Estimates, from a fitted model

ML-estimated hardness [GPa]:
WRu: 4.6
CMnFeCoNi (No. 225): 5.3
Ga$_4$N: 4.3
Y$_8$C$_5$S$_2$: 6.5
Fe$_2$Hf$_{0.34}$Zr$_{0.66}$: 9
Sr2B17: 33
Y$_5$Mg$_5$Fe$_4$Si$_6$Rh$_{12}$: 9
KFe$_2$S$_2$: 2.3
Ga3Al9Mg3SmP15: 6.4
Hf$_{0.98}$Zr$_{0.02}$O$_2$: 10
Ho$_3$Te: 1.6
Ni$_5$Si$_2$: 7.4
Cd0.95Zn0.05: 0.40
RbAsH$_2$O$_4$: 1.4
Ti$_2$Er$_2$Se$_7$: 2.6
Er2InGe2: 3.2
Tl$_2$GeAs$_2$S$_6$: 0.53
Ti$_3$Ga$_{0.15}$Ge$_{0.85}$C$_2$: 2.9
KBeAs: 3.5
Ni$_5$AuSc$_2$Si: 7.1
In$_4$GeC$_4$: 6.2
KSe: 0.69
Ti0.15V0.85C: 34
Zr$_{0.6}$Ti$_{0.4}$B$_2$: 23
Nb$_{0.95}$W$_{0.05}$: 1.4
Ca3Ga4: 3.3
Co$_3$B$_4$ (No. 71): 15
Bi$_4$Cu$_{12}$Se$_{13}$: 1.5
Ga$_{11}$Pd$_2$: 3.4
AgTe$_6$: 0.9
I4/mmm NdMn2Ge2: 4.7
CrMnFeBNi: 9